Surrogate-model predictions

β-Ga2O3, Cd_Ga-S_O pair | ML-HSE06 | complex binding energy with E_F at the conduction band's bottom 0.09 eV
h-BN in P63/mmc, nearest-neighbour pair of a single As atom replacing B and Mg substituting for B | estimated HSE06 | pair binding energy (As_B(+2) + Mg_B(-1) → As_B–Mg_B(+1)) 2.43 eV